Estimates from a network trained on simulations for possibly hypothetical materials (not first-principles results).

At the ML-r²SCAN+rVV10 level, amorphous Hf0.89Zr0.11O1.854N0.098 (remark: a learned potential made the glass) shows a Young's modulus E of 153 GPa. At the ML-r²SCAN+rVV10 with HSE06 band edges level, As2S3(010) with a Ba2HfS4(110) overlayer shows a ΔEv (Ba2HfS4 relative to As2S3) of 0.11 eV. At the ML-r²SCAN+rVV10 level, amorphous 39.9Nb2O5·47.6ZrO2·12.6TiO2 (remark: a learned potential made the glass) shows a formation energy relative to the pure elements of -3.14 eV/atom. At the ML-DD-RSH-CAM level, the C(O) defect in Sc2(SeO3)2(SeO4) [P21/c] (remark: further charges may be stable) shows a transition level ε(0/1-) measured from the VBM of 4.99 eV. At the ML-r²SCAN+rVV10 with HSE06 band edges level, Pm-3m LaCd(110) on F-43m ZnSe(100) (remark: this method failed a lab check) shows an n-type SBH of 0.79 eV. According to ML-r2SCAN meta-GGA, Ba4B11O20F [Cmc21] has an ε_elec from r2SCAN of 2.73. According to ML-r²SCAN+rVV10, sodium tetratitanate [P21/m] has a predicted electronic band gap of 3.64 eV. According to ML-r²SCAN+rVV10 with HSE06 band edges, Tl(10-10)/1L-HfSe2 (remark: this method failed a lab check) has an n-type SBH of 0.18 eV.